Formula & Symmetry & Functional & Predicted band gap [eV] \\
\hline
trigonal RbTlCdI6 & P312 & ML-HSE & 1.64 \\